Estimated by a model fitted to DFT

wurtzite gallium nitride, Hf_Ga–P_N center | estimated HSE06 | association energy (isolated defects minus complex) for (Hf_Ga-P_N) (q = +1) from Hf_Ga (q = +1) + P_N (q = 0): -0.22 eV
monoclinic zirconia in #14, Si_O–v_Zr center | surrogate HSE06 | association energy (isolated defects minus complex) for (Si_O-v_Zr) (q = -4) from Si_O (q = 0) + v_Zr (q = -4): 2.05 eV
monoclinic hafnium oxide in #14, H_i–K_i center | surrogate HSE06 | association energy (isolated defects minus complex) for (H_i-K_i) (q = 0) from H_i (q = -1) + K_i (q = +1): 0.54 eV
4H-silicon carbide in #186, Ge_C–Si_C center | ML-estimated HSE06 | association energy (isolated defects minus complex) for (Ge_C-Si_C) (q = 0) from Ge_C (q = 0) + Si_C (q = 0): -0.14 eV